Estimated by a model fitted to DFT

| Compound | Method | Remark | Work of separation [J/m²] |
|---|---|---|---|
| P63/mcm Ti5Si3(10-10) on P-421m AgYTe2(001) | estimated r²SCAN+rVV10 | this method failed a lab check: work of separation | 1.7 |
| interface between Cd(0001) and BaO(110) | estimated r²SCAN+rVV10 | this method failed a lab check: a work of adhesion's change between two substrates | 0.9 |
| ScPt(110) (Pm-3m) deposited on BaPd(010) (Cmcm) | estimated r²SCAN+rVV10 | - | 1.4 |
| W5Si3(100) (I4/mcm) deposited on V5Si3(110) (I4/mcm) | estimated r²SCAN+rVV10 | - | 3.6 |